Surrogate-model predictions

TiO2 in I41/amd, F migration by the vacancy mechanism, anatase, on O's site, paired with a vacancy of O, charge +1
functional: ML-estimated DFT (r2SCAN)
migration barrier: 2.29 eV